Estimated by a model fitted to DFT

{"compound": "Pm-3m AuZn (100) grown on R-3m RbLaS2 (10-14)", "method": "ML-estimated r²SCAN+rVV10", "remark": "this method failed a lab check: work of separation", "work of separation (WoS) [J m⁻²]": 0.78}
{"compound": "I4/mmm TiAl3 (001) grown on P4/nmm LiOH (001)", "method": "ML-estimated r²SCAN+rVV10", "remark": "this method failed a lab check: work of separation", "work of separation (WoS) [J m⁻²]": 0.54}
{"compound": "Pbam Ru5Si3 (010) grown on Fd-3m Ge (111)", "method": "ML-estimated r²SCAN+rVV10", "remark": "this method failed a lab check: work of separation", "work of separation (WoS) [J m⁻²]": 2.74}
{"compound": "Pm-3m CoAl (100) grown on Pm-3m ThRh3 (100)", "method": "ML-estimated r²SCAN+rVV10", "work of separation (WoS) [J m⁻²]": 6.49}
{"compound": "I41/amd YSi2(001) on Pnma BaCu2S2(100)", "method": "ML-estimated r²SCAN+rVV10", "remark": "this method failed a lab check: work of separation", "work of separation (WoS) [J m⁻²]": 2.04}
{"compound": "P21 Te2O5(001) on I-42d CuGaTe2(110)", "method": "ML-estimated r²SCAN+rVV10", "work of separation (WoS) [J m⁻²]": 0.48}
{"compound": "Pm-3m ScAl3 (100) grown on Pm-3m HfIr3 (111)", "method": "ML-estimated r²SCAN+rVV10", "work of separation (WoS) [J m⁻²]": 4.64}
{"compound": "P6/mmm CoSn (10-10) grown on I4/mmm CaO2 (001)", "method": "ML-estimated r²SCAN+rVV10", "remark": "this method failed a lab check: work of separation", "work of separation (WoS) [J m⁻²]": 2.62}
{"compound": "P4/mbm Hf3Si2 (110) grown on P-3m1 ZrS2 (0001)", "method": "ML-estimated r²SCAN+rVV10", "remark": "this method failed a lab check: work of separation", "work of separation (WoS) [J m⁻²]": 2.84}
{"compound": "I4/mcm Zr2Ni (110) grown on Fm-3m Cu (100)", "method": "ML-estimated r²SCAN+rVV10", "work of separation (WoS) [J m⁻²]": 3.41}
{"compound": "Fm-3m DyH2(110) on Im-3m V(110)", "method": "ML-estimated r²SCAN+rVV10", "work of separation (WoS) [J m⁻²]": 2.45}
{"compound": "I-42d CuBS2 (101) grown on P2_1/c TaON (100)", "method": "ML-estimated r²SCAN+rVV10", "work of separation (WoS) [J m⁻²]": 0.75}
{"compound": "Im-3m Na (110) grown on Fm-3m Ag (111)", "method": "ML-estimated r²SCAN+rVV10", "work of separation (WoS) [J m⁻²]": 1.21}
{"compound": "Pm-3m YAg (100) grown on Fm-3m HfC (100)", "method": "ML-estimated r²SCAN+rVV10", "work of separation (WoS) [J m⁻²]": 2.45}
{"compound": "Fm-3m Rh(110) on P213 PdGa(100)", "method": "ML-estimated r²SCAN+rVV10", "work of separation (WoS) [J m⁻²]": 3.53}
{"compound": "Pmmn CuTe(001) on P6/mmm YB2(10-11)", "method": "ML-estimated r²SCAN+rVV10", "work of separation (WoS) [J m⁻²]": 1.17}